Machine-learning estimates, not calculations

Task: estimate the ML-estimated r²SCAN+rVV10 result for Ni(111) on a wurtzite-type BeO(11−20) substrate (remark: this method failed a lab check: a work of adhesion's change between two substrates).
Answer: reversible work per unit area to separate the interface into two free surfaces 0.91 J m-2

Task: estimate the ML-estimated r²SCAN+rVV10 result for Pm-3m HoRh(111) on C2/m Ni3Sn4(001).
Answer: work per unit area to separate the interface into two free surfaces 2.9 J m-2

Q: What does ML-estimated r²SCAN+rVV10 give for P2<sub>1</sub>2<sub>1</sub>2<sub>1</sub> BeO<sub>2</sub>H<sub>2</sub>(001) covered by P-6m2 MoC(10-10) (remark: this method failed a lab check: work of separation)?
A: The work per unit area to separate the interface into two free surfaces is 0.64 J m-2.

Task: estimate the ML-estimated r²SCAN+rVV10 result for Im-3m Na(110) covered by P-3m1 Ti<sub>2</sub>O(10-10).
Answer: work per unit area to separate the interface into two free surfaces 1.23 J m-2

Task: estimate the ML-estimated r²SCAN+rVV10 result for Fm-3m Cs<sub>2</sub>TeBr<sub>6</sub>(111) covered by P6<sub>3</sub>/mmc Zr<sub>3</sub>Al<sub>3</sub>C<sub>5</sub>(0001) (remark: this method failed a lab check: work of separation).
Answer: work per unit area to separate the interface into two free surfaces 1.36 J m-2

Q: What does ML-estimated r²SCAN+rVV10 give for Pm-3m Ti<sub>3</sub>AlC(100) covered by P-3m1 Ta<sub>2</sub>C(01-11)?
A: The work per unit area to separate the interface into two free surfaces is 4.3 J m-2.

Task: estimate the ML-estimated r²SCAN+rVV10 result for P6/mmm ScB<sub>2</sub>(0001) covered by P4/mmm FePt(101).
Answer: work per unit area to separate the interface into two free surfaces 4.5 J m-2

Task: estimate the ML-estimated r²SCAN+rVV10 result for R-3m RbErO2(0001) on R-3m SmSI(0001).
Answer: work per unit area to separate the interface into two free surfaces 0.28 J m-2

Task: estimate the ML-estimated r²SCAN+rVV10 result for Immm V3B4(001) on P-3m1 MgI2(0001) (remark: this method failed a lab check: work of separation).
Answer: work per unit area to separate the interface into two free surfaces 0.55 J m-2

Task: estimate the ML-estimated r²SCAN+rVV10 result for P63/mmc V2AlC(0001) on Fm-3m KI(110) (remark: this method failed a lab check: work of separation).
Answer: work per unit area to separate the interface into two free surfaces 0.78 J m-2

Q: What does ML-estimated r²SCAN+rVV10 give for Pm-3m Sr<sub>3</sub>BiN(100) covered by C2/c BiVO<sub>4</sub>(010)?
A: The work per unit area to separate the interface into two free surfaces is 1.59 J m-2.

Q: What does ML-estimated r²SCAN+rVV10 give for R-3m NaInS<sub>2</sub>(10-11) covered by P-6m2 WC(10-11) (remark: this method failed a lab check: work of separation)?
A: The work per unit area to separate the interface into two free surfaces is 1.61 J m-2.

Task: estimate the ML-estimated r²SCAN+rVV10 result for F-43m SiGe(110) covered by Pnma PrScO<sub>3</sub>(001).
Answer: work per unit area to separate the interface into two free surfaces 1.67 J m-2

Task: estimate the ML-estimated r²SCAN+rVV10 result for I4mm BaSrTi<sub>2</sub>O<sub>6</sub>(100) [perovskite (110)] covered by P6<sub>3</sub>/mmc PtSn(10-10) (remark: this method failed a lab check: work of separation).
Answer: work per unit area to separate the interface into two free surfaces 1.07 J m-2

Task: estimate the ML-estimated r²SCAN+rVV10 result for Pbcm PbO(100) on P21/c ZrO2(110).
Answer: work per unit area to separate the interface into two free surfaces 0.71 J m-2

Task: estimate the ML-estimated r²SCAN+rVV10 result for P2<sub>1</sub>/c TaON(100) covered by Fm-3m Au(110) (remark: this method failed a lab check: work of separation).
Answer: work per unit area to separate the interface into two free surfaces 0.87 J m-2